Estimates, from a fitted model

The ML-estimated static dielectric constant ε(0) of LiZnAsO4 is 4.94 (room temperature).

Slide 4: YbNbS4 at a glance
ML-estimated dielectric constant ε_∞: 9.1